Estimates, from a fitted model

ML-estimated E_g [eV]
In$_{0.52}$Ga$_{0.48}$P, 1.9
Ag$_{6}$PO$_{5}$Br, 2.1
Ru0.95Ni0.05Ge, 0.21
Cd$_{4}$GaAgTe$_{3}$Se$_{3}$, 1.3
V$_{2}$As$_{4}$O$_{11}$, 2.1
SrMn$_{2}$(PO$_{4}$)$_{2}$·H$_{2}$O (C2), 5.3
Li$_{2.1}$As$_{0.19}$Se$_{0.81}$, 2.9
WFe(BiO$_{3}$)$_{2}$, 1.5